ML-HSE06 hybrid DFT predicts that Ga₅As₃S₃ (P31m, no. 157) has a predicted band gap of 1.81 eV.
ML-HSE06 hybrid DFT gives BaLaMgRuO₆ (I4̄, no. 82) a predicted band gap of 2.49 eV.
ML-HSE06 hybrid DFT predicts that LiCuI4 (P21/c) has a predicted band gap of 0.88 eV.
ML-HSEsol gives yttrium phosphide (F4̄3m, no. 216) a predicted band gap of 2.43 eV.
ML-DD-RSH-CAM with spin-orbit coupling predicts that La₂Ce₄O₁₁ (C2/m, no. 12) has a predicted band gap of 4.50 eV.
ML-HSE06 hybrid DFT predicts that MgMnSnF₆ (P312, no. 149) has a predicted band gap of 4.74 eV.
ML-HSE06 hybrid DFT predicts that HfMg₃Ta₄Al₄O₂₁ (P1̄, no. 2) has a predicted band gap of 5.51 eV.
ML-HSEsol gives In32P2Te15S31 (Cm) a predicted band gap of 1.68 eV.
ML-HSE06 hybrid DFT gives SrTlCo₈Cl₄F₁₆ (P1̄, no. 2) a predicted band gap of 3.86 eV.
ML-DD-r2SCANH with spin-orbit coupling gives SnSi₂₃O₄₈ (C2/m, no. 12) a predicted band gap of 8.77 eV.
ML-HSE06 hybrid DFT predicts that Ca₂La₂MgMo₂WO₁₂ (C2/m, no. 12) has a predicted band gap of 1.76 eV.
ML-HSE06 hybrid DFT gives Ca₃CdSe₃S (R3̄m, no. 166) a predicted band gap of 2.72 eV.
ML-HSE06 hybrid DFT predicts that YRuRhGe₂ (I4̄m2, no. 119) has a predicted band gap of 0.00 eV.
ML-HSE06 hybrid DFT gives PmP₂O₆Br (P1̄, no. 2) (remark: 4f levels left out) a predicted band gap of 5.96 eV.
ML-HSE06 hybrid DFT predicts that Li₄Hf₅O₁₂ (Imma, no. 74) has a predicted band gap of 5.67 eV.
ML-DD-r2SCANH gives lanthanum borate (P1̄, no. 2) a predicted band gap of 8.26 eV.